Machine-learning estimates, not calculations

formula	functional	remark	result
R-3m RbDyO2(0001)/P6_3/mmc MoTe2(0001) interface	estimated r²SCAN+rVV10	-	separation work 0.28 J/m^2
In(101) on MoSi2(110) (molybdenum disilicide structure)	estimated r²SCAN+rVV10	this method has passed no lab check, and failed one on pairs that react	ideal work of separation (W_sep) 1.64 J/m^2